Calculated results with some random noise added

4H-silicon carbide (P63mc), Cl_{C}–B_{C} pair / approximate HSE06 / Eb (isolated defects minus complex) for B_{C}′ + Cl_{C}^••• → (B_{C}-Cl_{C})^••: 1.62 eV
gallium arsenide, Zn_{Ga}–Ga_{As} pair / approximate HSE06 / Eb (isolated defects minus complex) for neutral pair from neutral constituents: 0.9 eV
gallium nitride, Ca_{Ga}–C_{Ga} pair / approximate HSE06 / Eb (isolated defects minus complex) for Fermi energy at the valence band edge: 2 eV
alpha-quartz germanium dioxide, N_{O}–Hf_{Ge} pair / approximate HSE06 (remark: the host may rearrange around Hf_Ge–N_O(+2)) / transition level ε(2+/+) measured from the VBM: 1.62 eV
monoclinic ZrO2 (P21/c), Mg on Zr's site next to Mg on Zr's site / approximate HSE06 / transition level ε(2−/4−) measured from the VBM: 1.8 eV
IGZO (P2/m), F_{i}–Li_{Zn} pair, ordered arrangement of the alloy atoms / approximate HSE06 (remark: Li_Zn–F_i(0) can rearrange into a lower defect; Li_Zn–F_i can rearrange into a lower defect; F_i can rearrange into a lower defect) / Eb (isolated defects minus complex) for neutral pair from neutral constituents: 0.69 eV
polar orthorhombic hafnium oxide, migration of the F_{O}–V_{O} pair, q = +3 / approximate r²SCAN (remark: The guest and the vacancy have formal charges of one sign, so they may repel, and be kept together only by the definition) / [0 0 1] migration barrier: 0.72 eV
wurtzite AlN (P63mc), Y on Al's site next to interstitial N / approximate HSE06 / Eb (isolated defects minus complex) for Y_{Al}^× + N_{i}^•• → (Y_{Al}-N_{i})^••: -0.04 eV
hexagonal La2O3 (P-3m1), Sr on La's site / approximate HSE06 / transition level ε(0/−) measured from the VBM: 1.11 eV
diamond (carbon), S_{C}–P_{C} pair / approximate HSE06 / Eb (isolated defects minus complex) for P_{C}^× + S_{C}′ + e⁻ → (P_{C}-S_{C})′′: 2.45 eV
silicon, P_{Si}–P_{Si} pair / approximate HSE06 / transition level ε(+/0) measured from the VBM: 0.65 eV
ordered ferroelectric HZO, Cu interstitial migration, q = +2, unpaired electrons: 1 / approximate r²SCAN / [1 0 0] migration barrier: 1.77 eV
orthorhombic disilicon dinitride oxide, vanadium interstitial migration, q = +2, unpaired electrons: 3 / approximate r²SCAN / [0 0 1] migration barrier: 0.84 eV
rhombohedral lanthanum aluminate, Ti interstitial migration, q = +2 / approximate r²SCAN (remark: At the highest saddle the closed shell isn't the lowest electronic state; If the spin changes on the way, to 2 unpaired electrons, the barrier in r2SCAN could be as low as 0.64 eV; If the spin changes on the way, to 2 unpaired electrons, the barrier in HSE06 could be as low as 0.59 eV) / [1 2 -1] migration barrier: 1.18 eV
hexagonal boron nitride, Sn interstitial migration, q = +2 / approximate r²SCAN / 2D migration barrier in the (0 0 1) plane: 0.29 eV
c-indium oxide, Sn_{In}–Sn_{In} pair / approximate HSE06 / Eb (isolated defects minus complex) for neutral pair from neutral constituents: -0.29 eV